Machine-learning estimates, not calculations

With surrogate r2SCAN+rVV10, we obtain for Pnnm Pd2B(101) on F-43m CuBr(110) (remark: this method failed a lab check: work of separation) a W_sep of 1 J/m2.
With surrogate r2SCAN+rVV10, we obtain for tetragonal Nb3Si2(100)/orthorhombic Pd7Se4(010) a W_sep of 3.7 J/m2.
Calculations on monoclinic Ta6S(100)/cubic AlP(110) with surrogate r2SCAN+rVV10 (remark: this method failed a lab check: work of separation) yield a W_sep of 2.3 J/m2.
With surrogate r2SCAN+rVV10, we obtain for hexagonal Ru(10-11)/orthorhombic SrCaSn(100) (remark: this method failed a lab check: work of separation) a W_sep of 1.8 J/m2.
With surrogate r2SCAN+rVV10, we obtain for I4/mcm Pt3Ge(211) on P4/mmm Ca3BN3(110) (remark: this method failed a lab check: work of separation) a W_sep of 1.8 J/m2.
Calculations on trigonal Nd2O2Se(01-11)/tetragonal PbTiO3(100) with surrogate r2SCAN+rVV10 yield a W_sep of 1.6 J/m2.
Calculations on P63/mmc Mg(0001) on Pm-3m HoTl(100) with surrogate r2SCAN+rVV10 yield a W_sep of 1.6 J/m2.
With surrogate r2SCAN+rVV10, we obtain for orthorhombic ZrGe2(001)/cubic ThGe(100) a W_sep of 1.8 J/m2.
Calculations on cubic NiAl(110)/orthorhombic Rh2S3(100) with surrogate r2SCAN+rVV10 (remark: this method failed a lab check: work of separation) yield a W_sep of 2.1 J/m2.
Calculations on cubic YPt3(110)/orthorhombic HfSi2(010) with surrogate r2SCAN+rVV10 yield a W_sep of 4.4 J/m2.
With surrogate r2SCAN+rVV10, we obtain for cubic ZnAl2O4(100)/tetragonal AlInAs2(112) [zincblende (110)] a W_sep of 2.1 J/m2.
With surrogate r2SCAN+rVV10, we obtain for hexagonal YSi2(10-10)/orthorhombic NiB(111) a W_sep of 2.2 J/m2.
Calculations on hexagonal PtSn(10-11)/cubic Nb(110) with surrogate r2SCAN+rVV10 yield a W_sep of 3.5 J/m2.
Calculations on R-3m Ti8C5(01-12) on P-4m2 AlInAs2(001) [zincblende (100)] with surrogate r2SCAN+rVV10 (remark: this method failed a lab check: work of separation) yield a W_sep of 2 J/m2.
Calculations on cubic MgPd(110)/orthorhombic Sr2PdO3(001) with surrogate r2SCAN+rVV10 (remark: this method failed a lab check: work of separation) yield a W_sep of 1 J/m2.
With surrogate r2SCAN+rVV10, we obtain for hexagonal YCu5(0001)/rhombohedral Sb(0001) a W_sep of 1.4 J/m2.
Calculations on a Cu3Au(111)/N-terminated Ti3AlN(111) (antiperovskite structure) stack with surrogate r2SCAN+rVV10 (remark: this method has passed no lab check, and failed one on pairs that react) yield a W_sep of 2.5 J/m2.
With surrogate r2SCAN+rVV10, we obtain for hexagonal Ru(10-11)/tetragonal TaAs(103) a W_sep of 3.8 J/m2.
With surrogate r2SCAN+rVV10, we obtain for a Ce(001)/N-terminated MoN(11−20) (δ-MoN structure) stack (remark: this method has passed no lab check, and failed one on pairs that react) a W_sep of 3.5 J/m2.
Calculations on rhombohedral RbSmS2(0001)/rhombohedral Sb2TeSe2(0001) with surrogate r2SCAN+rVV10 yield a W_sep of 0.3 J/m2.
With surrogate r2SCAN+rVV10, we obtain for Fm-3m Pd(100) on P63/m Si3N4(10-10) (remark: this method failed a lab check: work of separation) a W_sep of 2.7 J/m2.
With surrogate r2SCAN+rVV10, we obtain for tetragonal Zr2Ni(101)/cubic NbRuSb(110) (remark: this method failed a lab check: work of separation) a W_sep of 3.5 J/m2.
Calculations on P63/mmc Hf(10-11) on P4/nmm AcOBr(001) with surrogate r2SCAN+rVV10 (remark: this method failed a lab check: work of separation) yield a W_sep of 0.6 J/m2.
With surrogate r2SCAN+rVV10, we obtain for I-42d AgInSe2(101) on F-43m ErNiSb(110) a W_sep of 1.3 J/m2.
With surrogate r2SCAN+rVV10, we obtain for cubic HoTl(100)/tetragonal In(001) a W_sep of 2.1 J/m2.
Calculations on orthorhombic Sb2Se3(100)/trigonal CaMg2Sb2(0001) with surrogate r2SCAN+rVV10 yield a W_sep of 0.4 J/m2.
With surrogate r2SCAN+rVV10, we obtain for tetragonal Ta2Ni(110)/hexagonal Cd(0001) a W_sep of 2.8 J/m2.
Calculations on a Rh(111)/VSi2(11−21) (C40 structure) stack with surrogate r2SCAN+rVV10 (remark: this method has passed no lab check, and failed one on pairs that react) yield a W_sep of 5.1 J/m2.
Calculations on Pm-3m PrCd(111) on Fm-3m Pt(111) with surrogate r2SCAN+rVV10 yield a W_sep of 4 J/m2.
Calculations on P4mm BaTiO3(100) on Fm-3m LiCl(100) with surrogate r2SCAN+rVV10 yield a W_sep of 0.5 J/m2.
Calculations on cubic Pt(111)/rhombohedral YOF(0001) with surrogate r2SCAN+rVV10 (remark: this method failed a lab check: work of separation) yield a W_sep of 0.6 J/m2.
With surrogate r2SCAN+rVV10, we obtain for tetragonal HfSiO4(110)/rhombohedral CuCrO2(1-102) a W_sep of 1.2 J/m2.